Estimates, from a fitted model

For each compound: ML-estimated band gap [electron volts]; ML-estimated volume per atom [Å³ per atom]; ML-estimated Debye temperature [K]
Cd$_{0.16}$Hg$_{0.84}$Te = 0.14 33.7 139
KYbSnS$_{4}$ = 1.88 26.0 203
SrZr(GeO$_{3}$)$_{3}$ = 5.16 14.39 430
Cs$_{3}$HfAg$_{15}$S$_{11}$ = 1.48 23.1 156
CuIn$_{0.97}$Ga$_{0.03}$S$_{2}$ (I$\bar{4}$2d) = 1.51 21.1 276
Sn$_{0.5}$Ce$_{0.5}$O$_{2}$ = 2.94 12.92 448
PtW$_{0.96}$Cr$_{0.04}$O$_{3}$ (P2$_{1}$/m) = 1.06 13.18 285
As4Os = 0.29 18.15 389
NaGeAsO5 = 4.73 11.89 482
Sr3Sb4S (P21/c) = 0.72 31.7 214
Ca$_{2}$LaSbO$_{6}$ = 4.11 13.79 471
Rb$_{2}$Sn$_{0.1}$Pb$_{0.9}$I$_{5}$Br = 1.66 42.9 102
Sr$_{4}$Bi$_{3}$S$_{8}$Cl = 1.36 26.0 237
RbGeBiSe$_{4}$ = 1.44 30.6 154
Cs0.6K0.4SmSe2 = 2.84 32.1 205
GdTl$_{2}$InO$_{4}$ = 2.37 16.80 243